Rough figures, taken from calculations and perturbed at random

Crystal  Space group  Case  Theory  Remark  Result
wurtzite GaN  P63mc  one F atom in place of a host N atom paired with Zn substituting for Ga at nearest-neighbour distance  approximate HSE06  -  complex binding energy, F_N(+2) + Zn_Ga(-1) → F_N–Zn_Ga(+1) 1.49 eV
hafnon, HfSiO4  -  La on Hf's site next to Ti on Hf's site  approximate HSE06  -  Fermi-level-dependent binding energy at mid-gap 0.61 eV
beta-Si3N4  P63/m  Al on Si's site next to C on Si's site  approximate HSE06  the host may rearrange around Al_Si–C_Si(+1)  binding energy when E_F lies at the valence band's top 0.6 eV
diamond cubic Si  Fd-3m  complex of Au in place of one Si atom and a Mn atom at an interstitial site  approximate HSE06  -  binding energy associated with Au_Si(-1) + Mn_i(0) → Au_Si–Mn_i(-1) 1.8 eV
cuprite Cu2O  -  Na replacing a Cu atom beside N on the O site  approximate HSE06  -  pair binding energy at total charge 0 -0.42 eV
hexagonal La2O3  -  first-neighbour pair formed by substitutional Al on the La site and one N atom in place of a host O atom  approximate HSE06  -  pair binding energy for a Fermi level at mid-gap 0.55 eV
zinc-blende InP  -  N atom occupying a P site paired with a N_P substitution  approximate HSE06  -  binding energy of the neutral pair 0.13 eV
HfZrO4  Pc  nearest-neighbor pair of the O vacancy and a Ga atom occupying a Hf site, an ordered alloy  approximate HSE06  the host may rearrange around Ga_Hf(+1)  binding energy (Fermi level at the host's own trapped hole's level) 0.29 eV
alpha-Al2O3  R-3c  nearest-neighbor pair of a Si atom occupying an Al site and substitutional La on the Al sublattice  approximate HSE06  -  reaction energy gain for La_Al(+1) + Si_Al(+1) → La_Al–Si_Al(+2) -0.15 eV
zinc-blende GaAs  F-43m  Ga_As-Se_As complex  approximate HSE06  -  pair binding energy (Ga_As(0) + Se_As(+1) → Ga_As–Se_As(+1)) 0.33 eV
c-BN  -  C on the N site next to a vacant B site  approximate HSE06  C_N–v_B(+1) can rearrange into a lower defect; C_N–v_B can rearrange into a lower defect  binding energy when E_F lies at the valence band's top 1.77 eV
4H-SiC  -  substitutional C on the Si site with the P_Si substitutional defect as its nearest neighbour  approximate HSE06  -  binding energy (positive if they attract) (Fermi level at the valence band's top) -0.24 eV
rutile SnO2  -  single In atom replacing Sn and Al on the Sn sublattice side by side  approximate HSE06  the host may rearrange around Al_Sn–In_Sn(+1)  pair binding energy at total charge +1 0.9 eV
wurtzite AlN  P63mc  C on the N site beside substitutional B on the Al sublattice  approximate HSE06  -  binding energy (positive if they attract) (B_Al(+1) + C_N(+1) → B_Al–C_N(+2)) 1.7 eV
InGaZnO4  P2/m  complex of one Li atom in place of a host Zn atom and Li at a site normally held by Zn at nearest-neighbour separation, an ordered alloy  approximate HSE06  the host may rearrange around Li_Zn–Li_Zn(+1); a lower state of Li_Zn–Li_Zn(+1) may be missing  energy gain upon Li_Zn(0) + Li_Zn(+1) → Li_Zn–Li_Zn(+1) 0.32 eV
beta-Ga2O3  C2/m  Ca at a site normally held by Ga in the first coordination shell of Cl on the O sublattice  approximate HSE06  -  fixed-charge binding energy for Ca_Ga(-1) + Cl_O(+1) → Ca_Ga–Cl_O(0) 0.59 eV